# Surrogate-model predictions for possibly hypothetical materials

Formula & Space group & Theory & Result \\
\hline
SrCaBeSb2 & R-3c & ML-DFT (r2SCAN) & optical dielectric constant 9.5 \\
GeSn(PO4)2 & C2/m, monoclinic & ML-hybrid DFT (HSE06) & optical dielectric constant 3.26 \\
KSnSb & P63mc, hexagonal & ML-DFT (r2SCAN) & electronic contribution to the dielectric constant from r2SCAN 10.0 \\
Ca3W3N8 & P21/c, monoclinic & ML-hybrid DFT (HSE06) & optical dielectric constant 5.89 \\
PrHf2F11 & Ibam, orthorhombic & ML-hybrid DFT (HSE06) & optical dielectric constant 2.19 \\
ZrTe2O8 & C2/c & ML-hybrid DFT (HSE06) & optical dielectric constant 3.88 \\
K2ZrF6 & P-3m1, trigonal & ML-DFT (r2SCAN) & electronic contribution to the dielectric constant from r2SCAN 2.13 \\
Sr2LaMg3TaO9 & P1, triclinic & ML-DFT (r2SCAN) & electronic contribution to the dielectric constant from r2SCAN 3.85 \\
Sr3As2P & P-62m, hexagonal & ML-hybrid DFT (HSE06) & optical dielectric constant 6.98 \\
CsTlP2S6 & Imm2, orthorhombic & ML-HSE06, on the structure from r2SCAN+rVV10 & high-frequency dielectric constant (HSE06) 4.38 \\
KBaNaSrS3 & Pbcm, orthorhombic & ML-DFT (r2SCAN) & electronic contribution to the dielectric constant from r2SCAN 3.93 \\
CsKGdGa2H11 & I41/amd, tetragonal & ML-DFT (r2SCAN) & electronic contribution to the dielectric constant from r2SCAN 3.09 \\
Rb5BiTe4 & C2/m, monoclinic & ML-HSEsol & optical dielectric constant 4.61 \\
BaSO4 & Cmcm, orthorhombic & ML-hybrid DFT (HSE06) & optical dielectric constant 2.50 \\
ScNb3S6 & P6322 & ML-DFT (r2SCAN) & optical dielectric constant 13.7 \\
BaSr2CaTe4 & P1 & ML-r2SCAN and r2SCAN+rVV10 & optical dielectric constant 5.59 \\